Estimates, from a fitted model

Columns: ML-estimated Debye characteristic temperature [kelvin]; ML-estimated polycrystalline bulk modulus [gigapascals]; ML-estimated melting point T_m [K]; ML-estimated ΔH_f [eV/atom]; ML-estimated atomic volume [Å³]
ScKTe2 | 211, 31.9, 1400, -1.44, 32.0
LiSbAl | 276, 41.6, 1000, -0.39, 22.0
Nb0.9Ru1.1 | 334, 253, 1900, -0.21, 15.62
Ni0.44Mo0.56 [P4_2/mnm] | 466, 256, 1700, -0.08, 13.28
rubidium orthovanadate (Rb3VO4) | 224, 32.4, 1200, -2.33, 20.2
Ce0.91Fe4Sb11.0124P0.9576 | 314, 93, 1200, -0.26, 21.6
SnRhIn5 | 200, 69, 800, -0.28, 23.3
CsYbPd2Cl8 | 146, 16.8, 770, -1.57, 27.4
Cr4NiH4C4S2O10 | 400, 55, 1100, -1.26, 12.47
Mg2Ag3SbO6 | 355, 124, 1500, -1.61, 12.86
NiAl0.2B1.8 | 693, 225, 1600, -0.24, 8.22
Mg11Ni2 | 379, 49.7, 860, -0.07, 20.2
Ge2LuRu | 266, 132, 1700, -0.67, 17.56
Na2Nb2Ti2O | 311, 80, 1400, -0.71, 17.67
Sr2Cr2As2OF2 | 290, 70, 1600, -2.20, 16.64
Zn3Sn | 218, 64, 520, 0.00, 18.28
NdSi3O | 401, 99, 1500, -1.25, 17.39
Zn0.75Al0.25 | 335, 78, 720, -0.06, 15.43
Cr6Co6C | 513, 227, 1500, -0.05, 10.92
Sr2CaZnSn2 | 245, 38.0, 1300, -0.62, 30.9
V0.38Nb0.62 | 289, 168, 2200, -0.05, 16.61
SmBRh4Cu2S11 | 313, 111, 1400, -0.75, 17.02
V3H18Si4Se6N2O22 | 340, 31.3, 650, -1.41, 11.03
Ce2C7 | 378, 100, 2300, -0.16, 13.51
NaCoSi | 350, 43.0, 1200, -0.25, 17.14
LaPd4Pb12 | 142, 64, 820, -0.29, 25.5
Mo5Si1.51As1.49 | 375, 229, 2000, -0.31, 14.86
Ta2.21Nb1.79 | 254, 182, 2900, -0.05, 18.06
Ca0.99Sr0.01Cu1.86P2 | 350, 85, 1400, -0.68, 15.97
Ru5Sn7 [I4mm] | 307, 144, 1500, -0.19, 18.50
Fe(BiO2)2 | 239, 55, 1200, -1.35, 15.49
SmCr3Si2 | 452, 113, 1700, -0.42, 15.78